Machine-learning estimates, not calculations

Crystal & Symmetry & Case & Functional & Remark & Result \\
\hline
Hf0.5Zr0.5O2 in hafnia's polar orthorhombic form, with Hf and Zr in alternate (001) planes & - & substitutional La on the Zr site and the Cu interstitial side by side & estimated HSE06 & - & neutral-state association energy 4.58 eV \\
SiC & F-43m & Sr_C-V_C pair with charge +2, 3C & ML-r2SCAN & - & migration energy 5.22 eV \\
monoclinic HfO2 & - & La on Hf's site next to interstitial Na & ML-predicted HSE06 & - & stabilization energy of the pair in La_Hf(-1) + Na_i(-1) → La_Hf–Na_i(-2) 0.12 eV \\
Al2O3 & - & As on interstitial sites in the +1 charge state, corundum & surrogate r2SCAN & - & energy barrier for diffusion (excluding formation) 2.15 eV \\
ZrO2 & P42/nmc & N_i, q = -1, tetragonal & ML-predicted r2SCAN & - & migration barrier 1.11 eV \\
wurtzite GaN & - & Ga_i interstitial next to an extra, interstitial Ga atom & ML-HSE06 & shallow levels aren't counted & +4/+2 thermodynamic level below the CBM 1.97 eV \\
diamond cubic Si & Fd-3m & nearest-neighbor pair of an extra, interstitial Fe atom and a F atom at an interstitial site & ML-estimated HSE06 & - & binding energy for all-neutral constituents 1.26 eV \\
β-Ga2O3 & - & complex of P substituting for O and the Ni_i defect at nearest-neighbour separation & ML-estimated HSE06 & shallow levels aren't counted & +3/+1 level, VBM-referenced 1.84 eV \\
wurtzite ZnO & - & one Hf atom in place of a host Zn atom directly beside a single Hf atom replacing Zn & ML-predicted HSE06 & - & binding energy (attraction positive) for Hf_Zn(+2) + Hf_Zn(+2) → Hf_Zn–Hf_Zn(+4) -1.64 eV \\
zinc-blende GaAs & - & Se_As-Sn_Ga pair & surrogate HSE06 & - & binding energy (positive if they attract) (Fermi level at mid-gap) -0.48 eV \\
wurtzite BeO & - & As on O's site next to As on O's site & ML-predicted HSE06 & shallow levels aren't counted & thermodynamic +4/+3 level above the valence band 0.19 eV \\
LaAlO3 & R-3c & migration of interstitial H, rhombohedral, charge +1 & ML-predicted HSE06 & - & kinetic barrier to long-range diffusion 0.48 eV \\
SiGe, ordered as zinc blende (the real alloy is random) & - & Sn on Ge's site next to interstitial Co & estimated HSE06 & shallow levels aren't counted & transition level for +1/0 relative to the VBM 1.05 eV \\
alpha-quartz SiO2 & P3221 & Br_O substitutional defect with P occupying one Si site as its nearest neighbour & surrogate HSE06 & shallow levels aren't counted & transition level for 0/-2 relative to the VBM 7.07 eV \\